formula  symmetry  system  functional  result
TeO2 (110)  #26  from the bulk band edges  ML-r2SCAN+rVV10  ionization potential (IP) 6.42 eV
LaRuB4  #55  -  ML-r²SCAN  bare plasma frequency ω_pl 2.59 eV
YZnCuAg2Ir3  #160  -  ML-r²SCAN  predicted E_g 0.00 eV
RuSiO5  #129  V_Si (q = 0) defect, Si-rich  ML-r2SCAN+U  formation energy 10.92 eV